Approximate values from a learned model for materials that may not exist (not simulated directly).

compound & space group & system & method & lattice thermal conductivity κ$_{pure}$ of isotopically pure material [W m⁻¹ K⁻¹] \\
\hline
Ba$_{2}$Cu$_{2}$ThS$_{5}$ & No. 12 & calculated at 300 K & ML-r²SCAN+rVV10 & 2.30 \\